- triclinic Mg2Sb2O7 (P-1), O vacancy (V_{O}): ML-DD-RSH-CAM (remark: further charges may be stable) transition level above valence band (+1/0) 3.90 eV
- orthorhombic MgSiO3 (Pna21), native Si interstitial (Si_{i}): ML-DD-RSH-CAM (remark: further charges may be stable) transition level above valence band (+1/0) 6.94 eV
- monoclinic BaCa5Te6 (C2/m), Eu substituting for Ca (Eu_{Ca}): ML-hybrid DFT (HSE06) (remark: further charges may be stable) transition level above valence band (+1/0) 0.36 eV
- monoclinic CdAs2 (P21/c), As vacancy (V_{As}): ML-hybrid DFT (HSE06) (remark: further charges may be stable) transition level above valence band (+1/0) 0.51 eV
- monoclinic Ag2CdGeTe3Se (Cm), Al substituting for Cd (Al_{Cd}): ML-hybrid DFT (HSE06) (remark: further charges may be stable) transition level above valence band (+1/0) 0.63 eV
- monoclinic ScY3O6 (C2), Zr substituting for Y (Zr_{Y}): ML-DD-RSH-CAM (remark: further charges may be stable) transition level above valence band (+1/0) 6.10 eV
- Cu2CdSnSe2S2 (Fmm2), Mg on Cu's site: ML-r²SCAN with HSE06 band edges (remark: further charges may be stable) transition level above valence band (+1/0) 0.85 eV
- monoclinic Sr3Si2As4 (C2/c), Sn substituting for As (Sn_{As}): ML-hybrid DFT (HSE06) (remark: further charges may be stable) transition level above valence band (+1/0) 0.30 eV
- tetragonal NaCdAs (P4/nmm), native Na interstitial (Na_{i}): ML-r²SCAN with HSE06 band edges (remark: further charges may be stable) transition level above valence band (+1/0) 0.57 eV
- tetragonal CoGaO2 (I-42d), native O interstitial (O_{i}): ML-DD-RSH-CAM (remark: further charges may be stable) transition level above valence band (+1/0) 1.30 eV
- trigonal SnS2 (P-3m1), Al substituting for Sn (Al_{Sn}): ML-hybrid DFT (HSE06) (remark: further charges may be stable) transition level above valence band (+1/0) 0.51 eV
- monoclinic YAt3 (C2/m), Y vacancy (V_{Y}): ML-DD-RSH-CAM (remark: further charges may be stable) transition level above valence band (+1/0) 0.71 eV
- monoclinic ordered Sn1.75Si0.25O (C2), native O interstitial (O_{i}): ML-hybrid DFT (HSE06) (remark: further charges may be stable) transition level above valence band (+1/0) 0.17 eV
- monoclinic ZnAu2F8 (P21/c), S substituting for F (S_{F}): ML-r²SCAN with HSE06 band edges (remark: further charges may be stable) transition level above valence band (+1/0) 1.60 eV
- Be4S3Se (P-4m2), Se vacancy: ML-DD-RSH-CAM (remark: further charges may be stable) transition level above valence band (+1/0) 2.57 eV
- monoclinic ZnScNb2N5 (P2/m), Sc vacancy (V_{Sc}): ML-hybrid DFT (HSE06) (remark: further charges may be stable) transition level above valence band (+1/0) 0.84 eV
- monoclinic Na2BeSiO4 (P21/c), native Si interstitial (Si_{i}): ML-r²SCAN with HSE06 band edges (remark: further charges may be stable) transition level above valence band (+1/0) 4.63 eV
- tetragonal SnO2 (P42/mnm), interstitial H atom (H_{i}): ML-r²SCAN with HSE06 band edges (remark: further charges may be stable) transition level above valence band (+1/0) 2.80 eV
- orthorhombic K2NaInAs2 (Cmce), native As interstitial (As_{i}): ML-hybrid DFT (HSE06) (remark: further charges may be stable) transition level above valence band (+1/0) 0.58 eV
- monoclinic Zn4As2O9 (P21), As-on-Zn antisite (As_{Zn}): ML-hybrid DFT (HSE06) (remark: further charges may be stable) transition level above valence band (+1/0) 3.52 eV
- tetragonal AgGa5Se8 (P-42m), Ga-on-Ag antisite (Ga_{Ag}): ML-hybrid DFT (HSE06) (remark: further charges may be stable) transition level above valence band (+1/0) 1.31 eV
- monoclinic Ba2MgAl2P4 (C2/m), Ti substituting for Mg (Ti_{Mg}): ML-r²SCAN+rVV10 with HSE06 band edges (remark: further charges may be stable) transition level above valence band (+1/0) 0.75 eV
- orthorhombic CsSr4YAs4 (Pmc21), Cs vacancy (V_{Cs}): ML-r²SCAN with HSE06 band edges (remark: further charges may be stable) transition level above valence band (+1/0) 0.05 eV
- CuAlO2 (P63/mmc), F on O's site: ML-hybrid DFT (HSE06) (remark: further charges may be stable) transition level above valence band (+1/0) 2.92 eV